Estimated by a model fitted to DFT

When Im-3m Li(100) on P63/mmc Pt2B(0001) is calculated with ML-predicted r2SCAN+rVV10, the work of separation is 2.9 J/m².

When F-43m GaAs(100) on I-4 ZnIn2Se4(100) is calculated with ML-predicted r2SCAN+rVV10, the work of separation is 2.66 J/m².

When tungsten carbide (10-10) on a ScRh<sub>3</sub>(110) substrate is calculated with ML-predicted r2SCAN+rVV10, the work of separation is 4.73 J/m².

When Pm-3m TlCl(100) on P-31m BaSb2O6(10-11) is calculated with ML-predicted r2SCAN+rVV10, the work of separation is 0.24 J/m².

When tantalum(110) on a BaAg<sub>2</sub>(011) substrate is calculated with ML-predicted r2SCAN+rVV10, the work of separation is 1.88 J/m².

When BaMg<sub>2</sub>As<sub>2</sub>(0001) on an ε-GaSe(0001) substrate is calculated with ML-predicted r2SCAN+rVV10, the work of separation is 0.35 J/m².

We ran ML-predicted r2SCAN+rVV10 on scandium(0001) on a zinc metatitanate (0001) substrate (remark: this method failed a lab check: a work of adhesion's change between two substrates) and found that its work of separation is 3.6 J/m².

When ditungsten boride (211) on a Ti<sub>3</sub>InN(100) substrate is calculated with ML-predicted r2SCAN+rVV10, the work of separation is 4.35 J/m².

When Cu<sub>2</sub>SnTe<sub>3</sub>(121) on a Pd<sub>16</sub>S<sub>7</sub>(110) substrate is calculated with ML-predicted r2SCAN+rVV10, the work of separation is 1.79 J/m².

When chromium(110) on a nickel monosilicide (011) substrate is calculated with ML-predicted r2SCAN+rVV10 (remark: this method has passed no lab check, and failed one on pairs that react), the work of separation is 3.79 J/m².

When ruthenium aluminide (111) on a tantalum diantimonide (10-1) substrate is calculated with ML-predicted r2SCAN+rVV10, the work of separation is 3.43 J/m².

When ScNi<sub>2</sub>(100) on a PdGa(100) substrate is calculated with ML-predicted r2SCAN+rVV10, the work of separation is 3.33 J/m².

When NbPd<sub>3</sub>(001) on a Zr<sub>2</sub>InN(0001) substrate is calculated with ML-predicted r2SCAN+rVV10, the work of separation is 4.79 J/m².

When P63/mmc Co(0001) on P-3m1 CaMg2As2(10-11) is calculated with ML-predicted r2SCAN+rVV10 (remark: this method failed a lab check: work of separation), the work of separation is 1.25 J/m².

We ran ML-predicted r2SCAN+rVV10 on tantalum nitride (10-10) (P-62m) on a lutetium tantalate (010) substrate (remark: this method failed a lab check: work of separation) and found that its work of separation is 1.96 J/m².

When fcc cobalt(111) on an AlInN<sub>2</sub>(110) [wurtzite (10-10)] substrate is calculated with ML-predicted r2SCAN+rVV10 (remark: this method failed a lab check: work of separation), the work of separation is 2.08 J/m².